Ta5Ru6Cu in Immm, (130) surface | ML-RPBE | adsorption energy of CO by RPBE -1.87 eV
SmInSbAs in Cmm2, (112) surface | an ML model of the study of adsorption in HSE06 (starting from r2SCAN's structures) | adsorption energy of H by HSE06 -0.13 eV
Na7HfBi in P3m1, (0001) slab | ML-DFT (r2SCAN) | adsorption energy of H by r2SCAN -0.26 eV
Sr3Pd8Ge7Si in Amm2, (001) surface | ML-BEEF-vdW, on RPBE's structures | adsorption energy of H by BEEF-vdW -0.08 eV
magnesium gallium oxide (MgGa2O4) in P21, (10-1) slab | an ML model of the study of adsorption in HSE06 (starting from r2SCAN's structures) | adsorption energy of O by HSE06 3.30 eV
Sc3U2Mg4 in C2/m, (20-1) slab | an ML model of the study of adsorption in HSE06 (starting from r2SCAN+rVV10's structures) | adsorption energy of S by HSE06 -3.34 eV
hafnium monosilicide (HfSi) in Pnma, (210) slab | ML-RPBE | adsorption energy of Cl by RPBE -1.48 eV
Ni13Si3 in Pm-3m, (110) slab | an ML model of the study of adsorption in HSE06 (starting from r2SCAN's structures) | adsorption energy of H by HSE06 -0.91 eV
Pd2GaSn3 in I-42d, (110) surface | ML-RPBE | adsorption energy of H by RPBE 0.21 eV
La4CO3 in P2/c, (100) slab | ML-RPBE | adsorption energy of COOH by RPBE -1.67 eV
YBi12Ga6O14Se6 in P4mm, (001) slab | ML-DFT (r2SCAN) | adsorption energy of N by r2SCAN 0.80 eV
Mg7In2Ga2 in C2/m, (001) surface | ML-RPBE | adsorption energy of C by RPBE 3.41 eV
MgAl4 in I4/m, (110) slab | ML-DFT (r2SCAN) | adsorption energy of OOH by r2SCAN 2.57 eV
ThFe2 in I41/amd, (112) surface | an ML model of the study of adsorption in HSE06 (starting from r2SCAN's structures) | adsorption energy of H2O by HSE06 -0.75 eV
PdGeTe in P213, (210) slab | ML-DFT (r2SCAN) | adsorption energy of H by r2SCAN -0.08 eV
MgSc3Ir4Te4 in P-43m, (110) slab | ML-RPBE | adsorption energy of H by RPBE -0.68 eV
MgCo8Ru3 in P-3m1, (01-11) slab | an ML model of the study of adsorption in HSE06 (starting from r2SCAN+rVV10's structures) | adsorption energy of O by HSE06 -0.60 eV
CoGaGe in P21/m, (100) slab | ML-DFT (r2SCAN) | adsorption energy of H by r2SCAN -0.05 eV
ThNiSi in I41md, (112) slab | ML-RPBE | adsorption energy of H by RPBE -0.70 eV
AlIrNb2O8 in Cmm2, (010) surface | ML-RPBE | adsorption energy of H by RPBE -0.14 eV
DyNiZn in Cmm2, (011) slab | ML-DFT (r2SCAN) | adsorption energy of S by r2SCAN -3.03 eV
MgPd2Zn3 in C2/m, (20-1) slab | an ML model of the study of adsorption in HSE06+D4 (starting from r2SCAN's structures) | adsorption energy of H by HSE06+D4 -0.20 eV
In8GaBi2 in Immm, (001) slab | an ML model of the study of adsorption in HSE06 (starting from r2SCAN's structures) | adsorption energy of O by HSE06 0.71 eV
Li3NbSe4 in P-43m, (100) slab | an ML model of the study of adsorption in HSE06+D4 (starting from r2SCAN+rVV10's structures) | adsorption energy of O by HSE06+D4 1.49 eV
Ba2Pd17 in R-3m, (0001) surface | ML-RPBE | adsorption energy of H by RPBE -0.53 eV
VTcAg in I4mm, (001) surface | ML-RPBE | adsorption energy of N by RPBE 1.28 eV
CaMg4O4S in Imm2, (100) slab | ML-RPBE | adsorption energy of OH by RPBE 0.65 eV
LaPtGa in Pnma, (101) slab | an ML model of the study of adsorption in HSE06 (starting from r2SCAN's structures) | adsorption energy of H by HSE06 -0.50 eV
Cu2AuGaTe4 in I-42m, (102) slab | ML-DFT (r2SCAN) | adsorption energy of NH2 by r2SCAN 0.16 eV
rock salt magnesia, (100) slab | ML-RPBE | adsorption energy of OH by RPBE 2.09 eV
TaAlNiSe5 in P-6m2, (0001) slab | ML-DFT (r2SCAN) | adsorption energy of O by r2SCAN 2.33 eV
Al4Zn3Tc2Sn2O18 in P-1, (011) slab | ML-RPBE | adsorption energy of H by RPBE -1.03 eV